Surrogate-model predictions

ML-estimated HSE06 run on monoclinic ZrO2 (P21/c), extra H atom between lattice sites adjacent to one Na atom in place of a host Zr atom (remark: shallow levels aren't counted) finished: -2/-4 ionization level above the VBM = 4.73 eV
surrogate HSE06 run on α-Al2O3, complex of La replacing an Al atom and interstitial Fe finished: binding energy (positive if they attract) (between neutral defects) = 0.32 eV
ML-HSE06 run on wurtzite GaN (P63mc), C atom occupying a N site next to interstitial Co (remark: shallow levels aren't counted) finished: transition level above valence band (+1/0) = 2.11 eV
surrogate HSE06 run on cubic BAs (F-43m), substitutional C on the As site immediately neighbouring the Cr interstitial finished: pair binding energy for a Fermi level at mid-gap = 1.03 eV
surrogate HSE06 run on diamond, B in place of one C atom next to an O interstitial finished: binding energy (Fermi level at the valence band's top) = 1.43 eV
ML-estimated HSE06 run on α-quartz SiO2, carbon atom occupying a silicon site next to a lithium atom at an interstitial site finished: stabilization energy of the pair in C_Si(0) + Li_i(+1) → C_Si–Li_i(+1) = 0.23 eV
estimated HSE06 run on LaAlO3, diffusing Ta interstitials in the +2 charge state, rhombohedral finished: migration barrier = 1.8 eV
surrogate HSE06 run on monoclinic HfO2, Nb in place of one Hf atom paired with a Fe_i interstitial finished: fixed-charge binding energy for Nb_Hf(+1) + Fe_i(+2) → Nb_Hf–Fe_i(+3) = -0.23 eV